README: all listed values are machine-learned estimates of what the stated method would give and should not be cited as calculations or measurements. Some random noise has been added.

Entry for an interface holding 2.6 H atoms per square nanometre between Bi(0001) and Ti₂N(101) (anti-rutile structure) (remark: not checked against measurements): estimated r2SCAN interfacial work of separation (both surfaces relaxed, impurity retained by the one that binds it more strongly) = 1.2 J/m2.
Evaluating the binding energy (positive if they attract) (between neutral defects) for the zinc–manganese complex (Zn$_{\mathrm{Ge}}$–Mn$_{\mathrm{i}}$) in α-Ge with estimated HSE06 gives about 1.77 eV.
The predicted neutral complex binding energy for the 1NN complex of one S atom in place of a host Mo atom with Se on the Mo sublattice in ML MoTe₂, using estimated HSE06, is 1.01 eV.
Our estimated r2SCAN estimate of the dopant segregation energy (best interface site relative to the semiconductor interior, negative if the interface is preferred) for Zn at an interstitial site at the buried interface of Ta₀.₉Nb₀.₁O₂.₅-covered Si(100) (remark: an idealized interface; a learned potential made the glass) is about -0.8 eV.
The estimated r2SCAN+rVV10 result for the relaxed work of separation of the interface between Ru(0001) and GeO₂(0001) (quartz structure) containing an amount of B equivalent to 0.38 ML (remark: this method failed a lab check: a work of adhesion's change between two substrates) is 2.2 J/m2.
The table lists the estimated r2SCAN segregation energy (energy change on moving the dopant from inside the semiconductor to its most stable interface site) for the Sc₃Si₅/Si(100) heterointerface hosting an extra Fe atom between lattice sites (remark: an idealized interface) as -2.06 eV.
